Values estimated by a neural network for known or invented materials (not simulated directly).

* C₇H₆CdP₄S₂ (No. 14): ML-r2SCAN+rVV10 universal elastic anisotropy index 2.4
* Fe₂Rb₃O₆ (No. 139): ML-r2SCAN+U universal elastic anisotropy index 1.1
* VBaTe₁₀O₂₁ (No. 2): ML-r2SCAN+U universal elastic anisotropy index 1.1
* Ca₅Ge₂As₂ (No. 55): ML-r²SCAN universal elastic anisotropy index 0.22
* Os₂TePS₂ (No. 156): ML-r2SCAN+rVV10 universal elastic anisotropy index 0.8
* AlCoV (No. 63): ML-r²SCAN universal elastic anisotropy index 0.4
* NiCaTe₃O₈ (No. 166): ML-r2SCAN+U universal elastic anisotropy index 1.9
* TeBr2 (R-3m): ML-r2SCAN+rVV10 universal elastic anisotropy index 2.1
* C₄H₁₀BaN₈O₆ (No. 2): ML-r²SCAN universal elastic anisotropy index 4
* Ca2ZnWO6 (P21/c): ML-r²SCAN universal elastic anisotropy index 0.19
* SnTiCo₂ (No. 225): ML-r²SCAN universal elastic anisotropy index 0.3
* Bi₅MnSc₃ (No. 193): ML-r2SCAN+rVV10 universal elastic anisotropy index 1.4
* Nd₃SiN₃ (No. 11): ML-r²SCAN universal elastic anisotropy index 0.20
* C₁₄H₈MnF₄N₄O₄ (No. 2): ML-r2SCAN+rVV10 universal elastic anisotropy index 6
* Zn₅Ag₄Mg (No. 123): ML-r²SCAN universal elastic anisotropy index 11
* Cd₃TeSe₂ (No. 147): ML-r2SCAN+rVV10 universal elastic anisotropy index 0.6
* SnZn₃Mg₄ (No. 25): ML-r²SCAN universal elastic anisotropy index 1.3
* Al₅Co₄Hf (No. 123): ML-r²SCAN universal elastic anisotropy index 0.4
* SnTiZr₂ (No. 123): ML-r²SCAN universal elastic anisotropy index 2.8
* Ti2Fe2Al3 (P6/mmm): ML-r²SCAN universal elastic anisotropy index 0.15
* CuZnSbO₆ (No. 6): ML-r²SCAN universal elastic anisotropy index 1.6
* Sc₅Se₄ (No. 87): ML-r²SCAN universal elastic anisotropy index 1.8
* In₂Ni₃Pd₃ (No. 47): ML-r²SCAN universal elastic anisotropy index 1.3
* RuY₂N₃ (No. 71): ML-r²SCAN universal elastic anisotropy index 0.25